{"formula": "LaYO3/Pb0.5Ba0.5ZrO3, coherently strained to (001)-oriented AlLuO3", "xc": "an ML model of a dielectric-dependent hybrid with spin–orbit coupling", "remark": "this method failed a lab check", "hole barrier from the first layer into the second [eV]": -0.55}
{"formula": "CoSb6O8(MoO4)2", "sg": "No. 2", "case": "(001) facet, from the bulk band edges", "xc": "ML-HSE06 hybrid DFT", "ionization energy [eV]": 6.41}
{"formula": "a-B58N42 (at.%)", "xc": "ML-r2SCAN meta-GGA", "remark": "a learned potential made the glass", "formation energy [eV/atom]": -0.95}
{"formula": "amorphous SiO2/HfO2 with an oxide layer of 75% Zr and 25% Tc", "xc": "ML-r2SCAN meta-GGA", "remark": "a learned potential made the glass; this method failed a lab check; the HfO2 is largely crystalline", "threshold shift [V]": -0.213}
{"formula": "KMg4SbTe3", "sg": "No. 19", "xc": "ML-r2SCAN meta-GGA", "electron effective mass [electron masses]": 0.30}
{"formula": "N in W at 850 K", "xc": "ML-r2SCAN meta-GGA", "free energy of segregation to grain boundaries [eV]": -2.77}
{"formula": "Fe21CuSn2Ge3", "sg": "No. 107", "xc": "ML-r2SCAN meta-GGA", "mean linear thermal expansion at 300 K [ppm/K]": 13.5}
{"formula": "TiAl(101) in contact with LiF(001)", "xc": "ML-r2SCAN+rVV10", "remark": "this method failed a lab check", "work of separation [J/m²]": 0.32}
{"formula": "Ba4Ta2O9", "sg": "No. 176", "case": "Cl_O", "xc": "ML-HSE06 hybrid DFT", "remark": "further charges may be stable", "transition level above valence band (+1/0) [eV]": 4.40}
{"formula": "InAs0.25P0.75/In0.3125Al0.6875As0.375Sb0.625 on GaSb(001)", "xc": "ML-HSE06 with spin–orbit coupling", "remark": "this method failed a lab check", "hole barrier from the first layer into the second [eV]": -0.33}
{"formula": "InAlN2", "sg": "Pmc21", "case": "interstitial O", "xc": "an ML model of the study of a defect (r2SCAN, against HSE06's band edges)", "remark": "further charges may be stable", "defect's formation energy in mid-gap, under the growth that favours it [eV]": 3.85}
{"formula": "CuOs gate electrode on a-ZrO2, interfacial oxygen 4.5 nm⁻²", "xc": "ML-r2SCAN meta-GGA", "remark": "a learned potential made the glass", "unrelaxed work of separation [J/m²]": 2.59}
{"formula": "K(NH3)2I", "sg": "No. 15", "xc": "ML-r2SCAN meta-GGA", "static dielectric constant": 5.50}
{"formula": "amorphous In44Al33Sb23 oxide", "xc": "ML-r2SCAN meta-GGA", "remark": "a learned potential made the glass", "static dielectric constant": 13.3}
{"formula": "RbSn3", "sg": "P63/mmc", "case": "(10-10) surface", "xc": "ML-r2SCAN meta-GGA", "surface energy [J/m²]": 0.21}
{"formula": "a-Ge34Se55S11 (at.%)", "xc": "ML-HSE06 hybrid DFT", "remark": "a learned potential made the glass", "estimated gap without tail states [eV]": 2.26}
{"formula": "CuTiTeO5", "sg": "No. 14", "case": "(100) facet", "xc": "ML-r2SCAN meta-GGA", "ionization energy [eV]": 6.02}
{"formula": "a-La2O3–SrO–B2O3–SiO2 (31.4 mol% La2O3, 50 mol% SrO, 11.4 mol% B2O3, 7.1 mol% SiO2)", "xc": "ML-r2SCAN meta-GGA", "remark": "a learned potential made the glass", "static dielectric constant": 17.6}
{"formula": "Y5Al3Ti3O18", "sg": "C2/m", "case": "(111) surface", "xc": "ML-r2SCAN meta-GGA", "ionization energy [eV]": 6.42}
{"formula": "β-In0.25Ga1.75O3/β-AlGaO3 on β-Al0.5In0.5GaO3(001)", "xc": "an ML model of a dielectric-dependent hybrid with spin–orbit coupling", "remark": "this method failed a lab check", "electron barrier from the first layer into the second [eV]": 0.94}
{"formula": "MgZnTe2", "sg": "No. 62", "xc": "ML-r2SCAN meta-GGA", "remark": "without LO-TO splitting", "highest zone-center phonon [cm⁻¹]": 289}
{"formula": "C10H6AgNO2", "sg": "No. 15", "xc": "ML-r2SCAN+rVV10", "hole mass [m_e]": 4.8}
{"formula": "NbGe2 on AlSb(001)", "xc": "ML-r2SCAN meta-GGA", "interface energy [J/m²]": 1.23}
{"formula": "MgZnGa8Cu2O16", "sg": "No. 2", "xc": "ML-r2SCAN+U", "estimated band gap [eV]": 2.04}
{"formula": "amorphous Cu45N28Ti17Ni10", "xc": "ML-r2SCAN meta-GGA", "remark": "a learned potential made the glass", "formation energy [eV/atom]": -0.35}
{"formula": "Ga8SbAs7", "sg": "No. 216", "case": "Pd_Ga, in the growth that favours it most", "xc": "ML-r2SCAN with HSE06 band edges", "remark": "further charges may be stable", "formation energy with Fermi level in mid gap [eV]": 2.13}
{"formula": "ZrH/ZnO(0001) interface", "xc": "ML-r2SCAN with HSE06 band edges", "remark": "this method failed a lab check", "electron barrier [eV]": -0.20}
{"formula": "Sr3In2N4", "sg": "No. 58", "case": "Sn_In", "xc": "ML-r2SCAN+rVV10 with HSE06 band edges", "remark": "further charges may be stable", "transition level above valence band (0/-1) [eV]": 1.69}
{"formula": "wurtz-stannite Cu2MgSiS4(010)/monoclinic SrGa4O7(100) interface", "xc": "ML-r2SCAN+rVV10 with HSE06 band edges", "valence offset (film less substrate) [eV]": 1.68}
{"formula": "Ba(N3)Cl", "sg": "No. 11", "case": "(001) facet, from the bulk band edges", "xc": "ML-r2SCAN meta-GGA", "ionization energy [eV]": 6.28}
{"formula": "Ca2La5Sn5Sb12", "sg": "No. 11", "xc": "ML-r2SCAN+rVV10", "estimated band gap [eV]": 0.00}
{"formula": "Ag3In(PO4)2", "sg": "No. 12", "case": "V_O^{0}, O-rich", "xc": "ML-r2SCAN meta-GGA", "formation energy [eV]": 3.74}